Estimates, from a fitted model

The ML-estimated formation enthalpy shown by CaDy₂O₄ is -3.56 eV/at..